These calculated values have been blurred a little, so none is exact.

Estimated interfacial work of separation for cubic gallium nitride (110) deposited on cubic lead selenide (110) (approximate r2SCAN+rVV10): about 1.2 J/m2.
Checked the approximate r2SCAN+rVV10 interfacial work of separation for cubic Co<sub>2</sub>MnSi(110) deposited on orthorhombic SRO(100) and got about 2.4 J/m2.
According to approximate r2SCAN+rVV10, the interfacial work of separation for P63mc BeO(11-20) on I-42d SiO2(101) equals 2.0 J/m2.
The entry for Pm-3m LaMg(111) on P-3m1 PtSe2(0001) records the approximate r2SCAN+rVV10 interfacial work of separation as about 3.8 J/m2.
